Estimated by a model fitted to DFT

| crystal | theory | remark | work of separation [J/m²] |
|---|---|---|---|
| palladium diarsenide (100)/titanium dioxide (100) [P42/mnm] | ML-r2SCAN+rVV10 | this method failed a lab check: work of separation | 0.44 |
| CuAl2-structured dimolybdenum boride (101) covered by rhodium(111) | ML-r2SCAN+rVV10 | this method has passed no lab check, and failed one on pairs that react | 5.14 |
| ScPt3(110)/V3B2(201) | ML-r2SCAN+rVV10 | - | 4.97 |
| Fm-3m BaO(100) on R-3m LaCuO2(01-12) | ML-r2SCAN+rVV10 | - | 0.87 |
| lead fluoride (110)/cadmium tin phosphide (101) | ML-r2SCAN+rVV10 | - | 0.58 |
| Ta3B2(100)/hexagonal cadmium sulfide (11-20) | ML-r2SCAN+rVV10 | this method failed a lab check: work of separation | 2.13 |
| X2 oxyorthosilicate-structured yttrium orthosilicate (−111) covered by platinum(001) | ML-r2SCAN+rVV10 | this method failed a lab check: a work of adhesion's change between two substrates | 1.56 |
| neodymium oxysulfide (0001)/KErTe2(10-11) | ML-r2SCAN+rVV10 | - | 0.39 |
| Cu6Sn5(110)/titanium disilicide (010) [Fddd] | ML-r2SCAN+rVV10 | - | 2.36 |
| triiron aluminide (110)/Ga4GeO8(001) | ML-r2SCAN+rVV10 | this method failed a lab check: work of separation | 2.69 |
| I41md NbP(103) on I4/mmm BaO2(001) | ML-r2SCAN+rVV10 | this method failed a lab check: work of separation | 0.66 |
| I4/mmm Gd2BiO2(101) on Pnma NiSi(111) | ML-r2SCAN+rVV10 | - | 1.68 |